Sr6Sn3Pd4Au2 in Imm2 by ML-r²SCAN -> ε″ (interband, 1 eV) 21.1
Ac4La5Sb2C5SeN2 in P4/mmm by ML-r2SCAN+rVV10 -> ε″ (interband, 1 eV) 7.2